Estimated by a model fitted to DFT

Crystal & Space group & System & Functional & Remark & Result \\
\hline
diamond cubic Si & Fd-3m & one Cr atom in an interstitial position and one Fe atom in an interstitial position side by side & surrogate HSE06 & shallow levels aren't counted & transition level above valence band (+1/0) 1.03 eV \\
wurtzite GaN & P63mc & As_N-F_i complex & ML-predicted HSE06 & shallow levels aren't counted & +3/+2 charge-state transition energy above the VBM 0.26 eV \\
α-quartz SiO2 & - & Si monovacancy with K on the Si sublattice as its nearest neighbour & ML-HSE06 & shallow levels aren't counted & location of ε(0/-1) above the valence band edge 2.3 eV \\
CuAu-I ordered InGaAs2 & - & single W atom replacing In with a single Mo atom replacing Ga as its nearest neighbour, an ordered alloy & ML-HSE06 & shallow levels aren't counted & thermodynamic charge transition level (+2/+1) from the valence band 0.27 eV \\